Task: estimate the ML-r²SCAN+rVV10 shifted to the HSE06 gap result for CaGe2Se5 (space group Pmmn, orthorhombic).
Answer: energy at which direct absorption first reaches 1 per micrometre 2.2 eV

Task: estimate the ML-r²SCAN shifted to the HSE06 gap result for Sc5KS8 (space group C2/m, monoclinic).
Answer: energy at which direct absorption first reaches 1 per micrometre 2.9 eV

Task: estimate the ML-r²SCAN+rVV10 shifted to the HSE06 gap result for PtRb2I3Cl (space group Amm2, orthorhombic).
Answer: energy at which direct absorption first reaches 1 per micrometre 3.5 eV

Q: What does ML-r²SCAN+rVV10 shifted to the HSE06 gap give for C12H13Cl3As4O (space group R3m, rhombohedral)?
A: The energy at which direct absorption first reaches 1 per micrometre is 4.0 eV.

Q: What does ML-r²SCAN+rVV10 shifted to the HSE06 gap give for Ba2AsH (space group P2_1/c, monoclinic)?
A: The energy at which direct absorption first reaches 1 per micrometre is 2.0 eV.

Task: estimate the ML-r²SCAN+rVV10 shifted to the HSE06 gap result for tantalum(V) oxide (space group C2/m, monoclinic).
Answer: energy at which direct absorption first reaches 1 per micrometre 4.7 eV

Task: estimate the ML-r²SCAN+rVV10 shifted to the HSE06 gap result for LiYPo2 (space group P-3m1).
Answer: energy at which direct absorption first reaches 1 per micrometre 2.2 eV

Task: estimate the ML-r²SCAN+rVV10 shifted to the HSE06 gap result for MgAgKS2 (space group P2/c, monoclinic).
Answer: energy at which direct absorption first reaches 1 per micrometre 3.8 eV

Task: estimate the ML-r²SCAN shifted to the HSE06 gap result for Ta2MgSr2Ba2Te4O17 (space group R-3, rhombohedral).
Answer: energy at which direct absorption first reaches 1 per micrometre 3.7 eV

Task: estimate the ML-r²SCAN+rVV10 shifted to the HSE06 gap result for AuLaBaS3 (space group Pnma, orthorhombic).
Answer: energy at which direct absorption first reaches 1 per micrometre 2.5 eV

Q: What does ML-r²SCAN shifted to the HSE06 gap give for Zn3Mg3N4 (space group R-3m, rhombohedral)?
A: The energy at which direct absorption first reaches 1 per micrometre is 1.4 eV.

Task: estimate the ML-r²SCAN shifted to the HSE06 gap result for Ga3B2Sb5 (space group C2/m, monoclinic).
Answer: energy at which direct absorption first reaches 1 per micrometre 1.2 eV

Task: estimate the ML-r²SCAN shifted to the HSE06 gap result for calcium selenate (space group P2, monoclinic).
Answer: energy at which direct absorption first reaches 1 per micrometre 6.1 eV

Task: estimate the ML-r²SCAN shifted to the HSE06 gap result for ReK2F7 (space group C2/c, monoclinic).
Answer: energy at which direct absorption first reaches 1 per micrometre 4.7 eV

Task: estimate the ML-r²SCAN shifted to the HSE06 gap result for WHfMgO6 (space group P4_2nm, tetragonal).
Answer: energy at which direct absorption first reaches 1 per micrometre 4.3 eV

Q: What does ML-r²SCAN shifted to the HSE06 gap give for Gd16S9N8O3 (space group C2/m, monoclinic)?
A: The energy at which direct absorption first reaches 1 per micrometre is 2.5 eV.

Q: What does ML-r²SCAN shifted to the HSE06 gap give for RhTiTe (space group F-43m, cubic)?
A: The energy at which direct absorption first reaches 1 per micrometre is 1.3 eV.

Q: What does ML-r²SCAN shifted to the HSE06 gap give for BeCeRb2O4 (space group P2/m, monoclinic)?
A: The energy at which direct absorption first reaches 1 per micrometre is 4.1 eV.

Q: What does ML-r²SCAN+rVV10 shifted to the HSE06 gap give for Ag2SrGeS4 (space group Pmn2_1, orthorhombic)?
A: The energy at which direct absorption first reaches 1 per micrometre is 2.8 eV.

Task: estimate the ML-r²SCAN+U shifted to the HSE06 gap result for Sn4FeBaO10 (space group P4/nmm, tetragonal).
Answer: energy at which direct absorption first reaches 1 per micrometre 3.1 eV

Q: What does ML-r²SCAN+rVV10 shifted to the HSE06 gap give for Fr2PbBr3F (space group P-1)?
A: The energy at which direct absorption first reaches 1 per micrometre is 4.0 eV.

Q: What does ML-r²SCAN shifted to the HSE06 gap + spin-orbit coupling give for K4AtF3 (space group Cmmm, orthorhombic)?
A: The energy at which direct absorption first reaches 1 per micrometre is 4.0 eV.

Q: What does ML-r²SCAN+rVV10 shifted to the HSE06 gap give for C16H16BrN3O4 (space group P2)?
A: The energy at which direct absorption first reaches 1 per micrometre is 3.8 eV.

Q: What does ML-r²SCAN shifted to the HSE06 gap + spin-orbit coupling give for ZnScRbK2Cl8 (space group P-1, triclinic)?
A: The energy at which direct absorption first reaches 1 per micrometre is 5.2 eV.